Estimated by a model fitted to DFT

cubic BAs (F-43m), 1NN complex of the Cl interstitial with C substituting for B by ML-HSE06 -> binding energy (positive if they attract) (C_B(+1) + Cl_i(0) → C_B–Cl_i(+1)) 0.68 eV